Properties predicted by machine learning for materials that may not exist (not simulated directly).

With ML-DFT-r2SCAN, we obtain for C2HfLu (R-3m, no. 166) a −ε_1/ε_2 at 633 nm of 0.28.
Calculations on Ir2Mg2Zn (P4/mbm, no. 127) with ML-DFT-r2SCAN yield a −ε_1/ε_2 at 633 nm of 0.05.